Learned estimates of DFT results for materials that may not exist (not simulated directly):

[ML-hybrid DFT (HSE06)] Ba7RaGa8F8 in C2/m: predicted band gap = 0.00 eV